Learned estimates of DFT results for materials that may not exist (not calculations)

Task: estimate the ML-r²SCAN result for a-Si-Sc-Ta-O (cation ratio Si:Sc:Ta = 64:20:16) (remark: a learned potential made the glass).
Answer: ΔEf -3.04 eV per atom

Q: What does ML-r²SCAN give for Ca2AgAl7 (P4mm)?
A: The electrical resistivity at 300 K is 17.4 μΩ cm.

Q: What does ML-r²SCAN give for the (11-22) surface of ZnAl (P63/mmc)?
A: The specific surface energy is 0.84 J/m².

Q: What does ML-r2SCAN+rVV10 give for amorphous Ta52Hf29Al19 oxide (remark: a learned potential made the glass)?
A: The Young's modulus (Y) is 112 GPa.

Task: estimate the ML-r²SCAN result for the (112) surface of Pb2HgO4 (I4/mmm).
Answer: specific surface energy 0.29 J/m²

Q: What does ML-r²SCAN give for an Y3B4Ge6(201) slab (P21/m, #11)?
A: The specific surface energy is 1.12 J/m².

Q: What does ML-r²SCAN give for NaSnClF2 (P21/m)?
A: The CBM effective mass is 0.85 m₀.

Q: What does ML-r²SCAN give for a GdZr2AsO8(100) slab (I-4, #82)?
A: The E_vac − E_VBM is 7.15 eV.

Task: estimate the ML-r2SCAN+U result for CuInTeO6 (P42nm, #102).
Answer: modulus of elasticity in shear 80 GPa

Q: What does ML-r2SCAN+rVV10 give for a-Si-Bi-Nb-O (cation ratio Si:Bi:Nb = 68:16:16) (remark: a learned potential made the glass)?
A: The density ρ is 3.52 g cm⁻³.

Q: What does ML-r2SCAN+rVV10 give for a cubic Cu3NbSe4 (100)/rhombohedral RbLaSe2 (10-14) stack, fit 2 (remark: this method failed a lab check)?
A: The W_sep is 0.78 J/m².

Task: estimate the ML-r²SCAN result for RbAl6Si2F27 (P63/mmc).
Answer: compression modulus 41.1 GPa